| formula | functional | remark | static dielectric constant |
|---|---|---|---|
| amorphous La79Zr21 oxide | ML-r2SCAN | a learned potential made the glass | 26 |
| amorphous Ge24Se62S14 | ML-r2SCAN | a learned potential made the glass | 7.1 |
| amorphous Te78Hf22 oxide | ML-r2SCAN | a learned potential made the glass | 19 |
| amorphous Si0.86Y0.14O0.809N0.747 | ML-r2SCAN | a learned potential made the glass | 8 |
| amorphous 92ZrO2·8TiO2 | ML-r2SCAN | a learned potential made the glass | 24 |
| amorphous Nb15Ge25Se60 | ML-r2SCAN | a learned potential made the glass | 13 |
| amorphous Zr15Te68S17 | ML-r2SCAN | a learned potential made the glass | 28 |
| amorphous Zr45Si9As17Se29 | ML-r2SCAN | a learned potential made the glass | 19 |
| amorphous Al57Sc43 oxynitride with 27% N | ML-r2SCAN | a learned potential made the glass | 14 |
| amorphous Hf61Al39 oxynitride with 8% N | ML-r2SCAN | a learned potential made the glass | 16 |
| amorphous 95CaO·5TiO2 | ML-r2SCAN | a learned potential made the glass | 14 |
| amorphous Si63C4N4H29 (ρ = 2.205 g/cm³) | ML-r2SCAN | a learned potential made the glass | 14 |
| amorphous Al0.56Ba0.44O0.708N0.381 | ML-r2SCAN | a learned potential made the glass | 14 |
| amorphous 48TiO2·40.2HfO2·11.7La2O3 | ML-r2SCAN | a learned potential made the glass | 24 |
| amorphous Si0.51B0.49O0.77N0.656 | ML-r2SCAN | a learned potential made the glass | 4.9 |
| amorphous Hf71Zr15Mg14 oxide | ML-r2SCAN | a learned potential made the glass | 19 |
| amorphous 82.4ZrO2·17.6Nb2O5 | ML-r2SCAN | a learned potential made the glass | 24 |
| amorphous 49.1B2O3·39.6Al2O3·11.3TiO2 | ML-r2SCAN | a learned potential made the glass | 6.1 |
| amorphous 45.4B2O3·22.7La2O3·31.9MgO | ML-r2SCAN | a learned potential made the glass | 11 |
| amorphous Si0.86Hf0.14ON0.667 | ML-r2SCAN | a learned potential made the glass | 7.3 |
| amorphous 37Y2O3·37TiO2·26ZrO2 | ML-r2SCAN | a learned potential made the glass | 22 |
| amorphous As3Se11S86 | ML-r2SCAN | a learned potential made the glass | 5.0 |
| amorphous 77SnO2·12WO3·11MgO | ML-r2SCAN | a learned potential made the glass | 14 |
| amorphous 66.7P2O5·33.3SiO2 | ML-r2SCAN | a learned potential made the glass | 4.8 |